Machine-learning estimates, not calculations

| Compound | Space group | System | Method | E_b for Re(Zr)³⁻ + V(Hf)⁴⁻ → (Re(Zr)-V(Hf))⁷⁻ (isolated defects minus complex) [eV] |
|---|---|---|---|---|
| ordered Hf0.5Zr0.5O2 | Pc, #7 | rhenium–vacancy complex (Re(Zr)–V(Hf)), alloy with ordered site occupancy | ML-predicted HSE06 hybrid DFT | -1.19 |